# ML estimates for known or invented materials

ML-r2SCAN meta-GGA gives La3Nb2Al4Si6Ru10Pt5 (P4mm) a predicted band gap of 0.00 eV.
ML-HSE06 hybrid DFT gives BiCaO4 (P21/c) an electronic permittivity of 4.21.
ML-r²SCAN+rVV10 gives W (110) deposited on MgWO4 (−111) (remark: this method failed a lab check) a work of separation of 1.69 J/m².
ML-DD-RSH-CAM predicts that a S-on-Zn antisite (SZn) in ordered Cd0.25Zn0.75S (P3m1) (remark: further charges may be stable) has a transition level above valence band (+1/0) of 0.96 eV.
ML-r²SCAN+rVV10 gives cubic KBr (100) on a trigonal GeO2 (10-10) substrate (remark: this method failed a lab check) a work of separation of 0.66 J/m².
ML-r2SCAN meta-GGA predicts that the (0001) surface of CaB2TeO6 (P-31c) (from the bulk band edges) has an ionization potential of 5.23 eV.
ML-HSE06 hybrid DFT predicts that a vacant N site (VN) in C13H17ClN4O (P-1) (remark: further charges may be stable) has a transition level above valence band (0/-1) of 3.06 eV.
ML-r²SCAN+rVV10 predicts that Hf3Zr2Ti4N12 (Cmcm) has a predicted band gap of 0.00 eV.
ML-HSE06 with spin–orbit coupling predicts that the In0.1875Al0.125Ga0.6875N–In0.0625Ga0.9375N heterointerface, (10−10) orientation, at the in-plane lattice constant of GaN (remark: this method failed a lab check) has an electron barrier from the first layer into the second of 0.18 eV.
ML-r²SCAN+D3 predicts that amorphous Te32Ge11Se57 (remark: a learned potential made the glass) has a predicted gap without tail states of 1.29 eV.
ML-r2SCAN meta-GGA predicts that LaNdO2(O2) (Cm) has an electronic permittivity of 4.10.
ML-r2SCAN meta-GGA gives amorphous Si60Li32B8 oxide (remark: a learned potential made the glass) a static dielectric constant of 5.23.
ML-r2SCAN meta-GGA predicts that Ti4OY (P2/m) has a resistivity at 300 K of 78 μΩ cm.
ML-HSE06 with spin–orbit coupling predicts that the In0.75Al0.25Sb–AlSb heterointerface, (001) orientation, at the in-plane lattice constant of In0.25Al0.75Sb (remark: this method failed a lab check) has an electron barrier from the first layer into the second of 0.37 eV.
ML-r2SCAN meta-GGA predicts that Ti2Ta2Sc6ZnIn3C6 (P-6m2) has a predicted band gap of 0.00 eV.
ML-r²SCAN+rVV10 predicts that Sc3Nb2 (I4/mmm) has a bulk modulus of 78 GPa.
an ML model of the study of adsorption in HSE06+D4 (starting from r²SCAN's structures) predicts that a ScPd5Te(001) slab (P4/mmm) has an adsorption energy of CO by HSE06+D4 of -1.52 eV.
ML-r²SCAN+rVV10 predicts that Ir3Se8 (R-3) has a plasma frequency of 1.92 eV.
ML-r2SCAN meta-GGA gives Ca2ZnPd4Ge3 (P-4m2) a plasma frequency of 4.88 eV.
ML-r2SCAN meta-GGA predicts that VFe2Al3 (P4/mmm) has a plasma frequency of 2.61 eV.
an ML model of a learned potential gives amorphous Si–Ta–O–N (31.8 at.% Si, 3.1 at.% Ta, 52 at.% O and 13 at.% N) a density of 2.93 g/cm³.
ML-r2SCAN meta-GGA gives amorphous HfYSbSe (atomic ratio Hf:Y:Sb:Se = 25:15:26:34) (remark: a learned potential made the glass) a static dielectric constant of 22.3.
ML-r2SCAN meta-GGA predicts that the crystalline TiWC2/a-HfO2 interface, with 2 interfacial O atoms per nm² (remark: a learned potential made the glass; this method failed a lab check) has an effective work function of 5.13 eV.
ML-HSE06 hybrid DFT predicts that an AgPdTc2F11(100) slab (C2/m) (from the bulk band edges) has an ionization potential of 7.90 eV.